Machine-learning estimates, not calculations

Cu (111) in contact with AlF₃ (101̄0) | ML-r2SCAN+rVV10 (remark: this method failed a lab check: a work of adhesion's change between two substrates) | interfacial work of separation 0.23 J/m2
hexagonal MoC (101̄0)/tetragonal W₂B (101) interface | ML-r2SCAN+rVV10 | interfacial work of separation 5.36 J/m2
CuZn (110) in contact with C49-type TiSi₂ (001) | ML-r2SCAN+rVV10 (remark: this method has passed no lab check, and failed one on pairs that react) | interfacial work of separation 2.56 J/m2
Im-3m Cr(100) on P2/c Lu2WO6(001) | ML-r2SCAN+rVV10 (remark: this method failed a lab check: work of separation) | interfacial work of separation 2.28 J/m2